Wherever a method is named below, the value is a machine-learned estimate of what it would give, not a calculation or measurement. Some random noise has been added.

Entry for a pair made of a substitutional chlorine dopant and a substitutional nickel dopant in germanium: ML-HSE binding energy for neutral defects (energy released on pairing) = 1.3 eV.
The work of separation that ML-r²SCAN assigns to an interface holding C at 0.88 monolayer coverage between Cr(110) and LiCl(001) (remark: not checked against measurements) is 0.0 J m-2.
According to ML-HSE, the association energy (neutral defects, isolated defects minus complex) for the sulfur-nitrogen pair (S_Ge–N_Ge) in diamond-cubic Ge (Fd-3m) equals about 2.3 eV.
Checked the ML-HSE interstitial trapping energy for a complex of one vacancy and one Al on adjoining lattice sites in diamond cubic Si with a single H interstitial attached (remark: all defects neutral) and got 2.09 eV.
Estimated relaxed film-substrate work of separation for the interface between Bi(0001) and Al-ended Nb<sub>2</sub>AlC(0001) containing H impurities at 1.0e15 cm⁻² (remark: this method has passed no lab check, and failed one on pairs that react) (ML-r²SCAN+rVV10): 0.5 J m-2.
In ML-HSE, the cluster binding energy (isolated neutral vacancy and dopants minus the neutral cluster) associated with a cluster of three Al substituted next to a vacancy in Ge (germanium) is 1.5 eV.
Property: E_bind (> 0 is attractive) for neutral pair from neutral constituents; system: the W_Si-Li_Ge associate in zinc blende Si₀.₅Ge₀.₅ (modeled as an ordered alloy); ML-HSE value: about 2.4 eV.
For an overlayer of Al(001) on LiF(001) with 9.9 F atoms per square nanometre at the buried interface (remark: not checked against measurements), the impurity-modified work of separation expected from ML-r²SCAN is 0.55 J m-2.
